Surrogate-model predictions for real and hypothetical materials (not first-principles results).

lithium metathioborate (LiBS2) [R-3c, no. 167]
functional: ML-r²SCAN shifted to the HSE06 gap
photon energy hν at the 10 per micron onset of direct absorption: 4.0 eV

Cs3BeF5 [I4/mcm]
functional: ML-r²SCAN+rVV10 shifted to the HSE06 gap
photon energy hν at the 10 per micron onset of direct absorption: 9.4 eV

Al2SnPBr5Cl8 [C2/c, no. 15]
functional: ML-r²SCAN+rVV10 shifted to the HSE06 gap
photon energy hν at the 10 per micron onset of direct absorption: 4.0 eV

Ag2Nb4O11 [Cc]
functional: ML-r²SCAN shifted to the HSE06 gap + SOC
photon energy hν at the 10 per micron onset of direct absorption: 3.9 eV

K6Dy21Se34Cl [P3, no. 143]
functional: ML-r²SCAN+rVV10 shifted to the HSE06 gap
photon energy hν at the 10 per micron onset of direct absorption: 3.3 eV

barium scandium titanium oxide BaSc4Ti4O15 [I4/mmm, no. 139]
functional: ML-r²SCAN shifted to the HSE06 gap
photon energy hν at the 10 per micron onset of direct absorption: 4.9 eV

Na2PHPb5O10 [P31, no. 144]
functional: ML-r²SCAN shifted to the HSE06 gap
photon energy hν at the 10 per micron onset of direct absorption: 4.3 eV

potassium lithium bromide K3LiBr4 [R-3c, no. 167]
functional: ML-r²SCAN+rVV10 shifted to the HSE06 gap
photon energy hν at the 10 per micron onset of direct absorption: 6.4 eV

Sb18H48Si4Sn [R3, no. 146]
functional: ML-r²SCAN+rVV10 shifted to the HSE06 gap
photon energy hν at the 10 per micron onset of direct absorption: 3.1 eV

K2Ca3Y2CdSe6O2 [P-1, no. 2]
functional: ML-r²SCAN+rVV10 shifted to the HSE06 gap
photon energy hν at the 10 per micron onset of direct absorption: 3.9 eV

NaSr(BH4)3 [Pna21]
functional: ML-r²SCAN shifted to the HSE06 gap
photon energy hν at the 10 per micron onset of direct absorption: 7.8 eV

Hf2Zr4SiBr12 [P-1, no. 2]
functional: ML-r²SCAN+rVV10 shifted to the HSE06 gap
photon energy hν at the 10 per micron onset of direct absorption: 1.5 eV

Tl5ZnSiAgGe2S10 [Pca21, no. 29]
functional: ML-r²SCAN+rVV10 shifted to the HSE06 gap
photon energy hν at the 10 per micron onset of direct absorption: 3.2 eV

BaBeH2F2 [Pnma, no. 62]
functional: ML-r²SCAN shifted to the HSE06 gap
photon energy hν at the 10 per micron onset of direct absorption: 6.7 eV

Dy2ScSbO7 [Imma]
functional: ML-r²SCAN shifted to the HSE06 gap
photon energy hν at the 10 per micron onset of direct absorption: 6.1 eV

Cd2S(SH)I [C2/m]
functional: ML-r²SCAN shifted to the HSE06 gap + SOC
photon energy hν at the 10 per micron onset of direct absorption: 3.8 eV

sodium lutetium indium oxide Na2LuInO4 [P2/m, no. 10]
functional: ML-r²SCAN shifted to the HSE06 gap
photon energy hν at the 10 per micron onset of direct absorption: 5.2 eV

K2SeBr2Cl4 [I4/mmm, no. 139]
functional: ML-r²SCAN+rVV10 shifted to the HSE06 gap
photon energy hν at the 10 per micron onset of direct absorption: 3.1 eV

sodium manganese cobalt oxide Na3MnCo3O8 [R-3m, no. 166]
functional: ML-r²SCAN+U shifted to the HSE06 gap
photon energy hν at the 10 per micron onset of direct absorption: 4.0 eV

Pb3(AsO4)Br3 [R3m, no. 160]
functional: ML-r²SCAN+rVV10 shifted to the HSE06 gap
photon energy hν at the 10 per micron onset of direct absorption: 4.7 eV

BaSrBi4O8 [R3m]
functional: ML-r²SCAN shifted to the HSE06 gap
photon energy hν at the 10 per micron onset of direct absorption: 3.3 eV

cesium indium chloride Cs2InCl5 [P4/mmm, no. 123]
functional: ML-r²SCAN+rVV10 shifted to the HSE06 gap
photon energy hν at the 10 per micron onset of direct absorption: 5.4 eV

C13Rb18INO2 [P-1, no. 2]
functional: ML-r²SCAN+rVV10 shifted to the HSE06 gap
photon energy hν at the 10 per micron onset of direct absorption: 3.0 eV

Ba5As2O9Br2 [P63/mmc, no. 194]
functional: ML-r²SCAN shifted to the HSE06 gap
photon energy hν at the 10 per micron onset of direct absorption: 6.4 eV

rubidium plutonium oxide Rb5PuO6 [C2/m, no. 12]
functional: ML-r²SCAN+U shifted to the HSE06 gap
photon energy hν at the 10 per micron onset of direct absorption: 3.8 eV

barium calcium mercury bromide Ba7Ca16HgBr48 [Cm, no. 8]
functional: ML-r²SCAN shifted to the HSE06 gap + SOC
photon energy hν at the 10 per micron onset of direct absorption: 4.5 eV

barium bismuth selenide Ba3Bi2Se6 [R-3m, no. 166]
functional: ML-r²SCAN shifted to the HSE06 gap + SOC
photon energy hν at the 10 per micron onset of direct absorption: 1.7 eV

lead(II) selenite (PbSeO3) [Pnma, no. 62]
functional: ML-r²SCAN shifted to the HSE06 gap
photon energy hν at the 10 per micron onset of direct absorption: 4.9 eV

terbium ruthenate (Tb2Ru2O7) [Fd-3m, no. 227]
functional: ML-r²SCAN shifted to the HSE06 gap
photon energy hν at the 10 per micron onset of direct absorption: 2.1 eV

sodium lithium magnesium chloride Na6Li3MgCl11 [Pm-3m, no. 221]
functional: ML-r²SCAN shifted to the HSE06 gap
photon energy hν at the 10 per micron onset of direct absorption: 7.6 eV

Ca3Al2O6 [I4/mmm]
functional: ML-r²SCAN shifted to the HSE06 gap
photon energy hν at the 10 per micron onset of direct absorption: 6.4 eV

Y9Sc3Mo3WO24 [Cm]
functional: ML-r²SCAN+U shifted to the HSE06 gap
photon energy hν at the 10 per micron onset of direct absorption: 3.1 eV